A fitted model's guesses for possibly hypothetical materials

Task: estimate the ML-r2SCAN meta-GGA result for amorphous Hf57Ti30Zr13 oxide (remark: a learned potential made the glass).
Answer: static dielectric constant 22.3

Task: estimate the ML-r2SCAN meta-GGA result for amorphous Al44Si40Ti16 oxide (remark: a learned potential made the glass).
Answer: static dielectric constant 7.20

Q: What does ML-r2SCAN meta-GGA give for amorphous Fe60Ti32Hf8 oxynitride with 50% N (remark: a learned potential made the glass)?
A: The static dielectric constant is 24.1.

Q: What does ML-r2SCAN meta-GGA give for amorphous Zn39Ga26Al19Ge16 oxide (remark: a learned potential made the glass)?
A: The static dielectric constant is 10.7.